{"formula": "a-Al0.54Si0.35B0.11O1.675", "xc": "ML-r2SCAN with HSE06's shift", "remark": "a learned potential made the glass; this method failed a lab check", "estimated Tauc gap [eV]": 6.30}
{"formula": "amorphous As87Si13 oxynitride with 50% N", "xc": "ML-r2SCAN with HSE06's shift", "remark": "a learned potential made the glass; this method failed a lab check", "estimated Tauc gap [eV]": 3.22}
{"formula": "a-Ta0.68Ga0.18Ba0.14O2.11", "xc": "ML-r2SCAN with HSE06's shift", "remark": "a learned potential made the glass; this method failed a lab check", "estimated Tauc gap [eV]": 4.82}
{"formula": "amorphous Si49Mo47P4 oxide", "xc": "ML-r2SCAN with HSE06's shift", "remark": "a learned potential made the glass; this method failed a lab check", "estimated Tauc gap [eV]": 4.23}
{"formula": "a-Hf0.37Al0.36Y0.27O1.685", "xc": "ML-r2SCAN with HSE06's shift", "remark": "a learned potential made the glass; this method failed a lab check", "estimated Tauc gap [eV]": 5.71}
{"formula": "a-Ag0.54Zr0.18Se0.28", "xc": "ML-r2SCAN with HSE06's shift", "remark": "a learned potential made the glass; this method failed a lab check", "estimated Tauc gap [eV]": 1.72}
{"formula": "a-HfAlOxNy (Hf:Al = 69:31, O:N = 55:45)", "xc": "ML-r2SCAN with HSE06's shift", "remark": "a learned potential made the glass; this method failed a lab check", "estimated Tauc gap [eV]": 3.54}
{"formula": "a-Si0.59Ti0.2P0.1Nb0.11O2.105", "xc": "ML-r2SCAN with HSE06's shift", "remark": "a learned potential made the glass; this method failed a lab check", "estimated Tauc gap [eV]": 4.66}
{"formula": "a-Ge0.09Te0.42Se0.49", "xc": "ML-r2SCAN with HSE06's shift", "remark": "a learned potential made the glass; this method failed a lab check", "estimated Tauc gap [eV]": 0.86}
{"formula": "a-Hf0.71Ge0.24Mg0.05O1.95", "xc": "ML-r2SCAN with HSE06's shift", "remark": "a learned potential made the glass; this method failed a lab check", "estimated Tauc gap [eV]": 5.29}
{"formula": "a-Ga0.19Sb0.38Se0.43", "xc": "ML-r2SCAN with HSE06's shift", "remark": "a learned potential made the glass; this method failed a lab check", "estimated Tauc gap [eV]": 0.73}
{"formula": "amorphous Zr50Mo50 oxide", "xc": "ML-r2SCAN with HSE06's shift", "remark": "a learned potential made the glass; this method failed a lab check", "estimated Tauc gap [eV]": 4.06}
{"formula": "amorphous Si62Ge21Ir17 oxide", "xc": "ML-r2SCAN with HSE06's shift", "remark": "a learned potential made the glass; this method failed a lab check", "estimated Tauc gap [eV]": 5.07}
{"formula": "a-Si0.64Al0.26Ca0.1O1.77", "xc": "ML-r2SCAN with HSE06's shift", "remark": "a learned potential made the glass; this method failed a lab check", "estimated Tauc gap [eV]": 6.81}
{"formula": "a-Ge0.42Ti0.31Nb0.27O2.135", "xc": "ML-r2SCAN with HSE06's shift", "remark": "a learned potential made the glass; this method failed a lab check", "estimated Tauc gap [eV]": 4.43}
{"formula": "amorphous Si46Al38Ta16 oxide", "xc": "ML-r2SCAN with HSE06's shift", "remark": "a learned potential made the glass; this method failed a lab check", "estimated Tauc gap [eV]": 5.29}